Sn2BaP2(100) surface (space group P4_2mc) | ML-r²SCAN+rVV10 | E_vac − E_VBM: 4.08 eV
Sr8YAg4Sb8Au3 (space group C2) | ML-r²SCAN+rVV10 | shear modulus: 30.2 GPa